Formula, Theory, Remark, Interfacial work of separation [J/m2]
InGaAs2(112) [P-4m2] [zincblende (110)]/ZnSiAs2(110) [I-42d] interface, ML-r2SCAN+rVV10, this method failed a lab check, 1.43
Sr2Ta2O7(010) [Cmcm]/KMgF3(101) [Pnma] interface, ML-r2SCAN+rVV10, this method failed a lab check, 0.82
ErAuSn(110) [F-43m]/RbDyS2(10-14) [R-3m] interface, ML-r2SCAN+rVV10, this method failed a lab check, 0.84
P6/mmm AlB2(10-12) on R-3m Ge4As2Te7(0001), ML-r2SCAN+rVV10, this method failed a lab check, 0.73
BaMg2As2(10-11) [P-3m1]/ZnO(11-20) [P63mc] interface, ML-r2SCAN+rVV10, this method failed a lab check, 1.25
ZnO(11-20) [P63mc]/Cr2O3(01-12) [R-3c] interface, ML-r2SCAN+rVV10, this method failed a lab check, 2.72
"MgAu(110) [Pm-3m]/AgAlS2(101) [I-42d] interface, coincidence cell 2", ML-r2SCAN+rVV10, this method failed a lab check, 1.24
Zn2SnO4(001) [Imma] [spinel (100)]/GeAsSe(001) [Pnna] interface, ML-r2SCAN+rVV10, this method failed a lab check, 0.49
Pb(110) [Fm-3m]/LaBi(100) [Fm-3m] interface, ML-r2SCAN+rVV10, this method failed a lab check, 0.77
HfZrO4(001) [P21] [ferroelectric hafnia (100)]/Bi2AsS2(20-1) [C2/m] interface, ML-r2SCAN+rVV10, this method failed a lab check, 0.45
NiAl(110) [Pm-3m]/Ni(111) [Fm-3m] interface, ML-r2SCAN+rVV10, this method failed a lab check, 4.16
Ga2O3(100) [C2/m]/CsBr(100) [Pm-3m] interface, ML-r2SCAN+rVV10, this method failed a lab check, 0.32
TeO3(0001) [R-3c]/La2Zr2O7(110) [Fd-3m] interface, ML-r2SCAN+rVV10, this method failed a lab check, 1.61
ZrO2(100) [P42/nmc]/BaSnO3(100) [Pm-3m] interface, ML-r2SCAN+rVV10, this method failed a lab check, 1.95
HfW2(100) [Fd-3m]/HfGe2(021) [Cmcm] interface, ML-r2SCAN+rVV10, this method failed a lab check, 4.08
LaZn5(10-10) [P6/mmm]/SrCN2(01-12) [R-3m] interface, ML-r2SCAN+rVV10, this method failed a lab check, 0.92
"LaScO3(100) [Pnma]/Mg3NF3(100) [Pm-3m] interface, coincidence cell 2", ML-r2SCAN+rVV10, this method failed a lab check, 1.07
MoN(10-10) [P63mc]/Ba2ZrO4(001) [I4/mmm] interface, ML-r2SCAN+rVV10, this method failed a lab check, 1.42
KF(100) [Fm-3m]/YScO3(001) [Pnma] interface, ML-r2SCAN+rVV10, this method failed a lab check, 0.62
"Ba3SiO5(112) [I4/mcm]/Ba3Nb2O8(0001) [R-3m] interface, coincidence cell 2", ML-r2SCAN+rVV10, this method failed a lab check, 1.36
WN(10-10) [P-6m2]/YNiBi(110) [F-43m] interface, ML-r2SCAN+rVV10, this method failed a lab check, 1.69
Ta(110) [Im-3m]/BaMg2As2(0001) [P-3m1] interface, ML-r2SCAN+rVV10, this method failed a lab check, 1.85
AlGa3N4(010) [Cm] [wurtzite (11-20)]/Bi2TeO6(010) [Cmce] interface, ML-r2SCAN+rVV10, this method failed a lab check, 2.89
P42/mnm MoO2(101) on P-3m1 Er2O2Se(0001), ML-r2SCAN+rVV10, this method failed a lab check, 2.04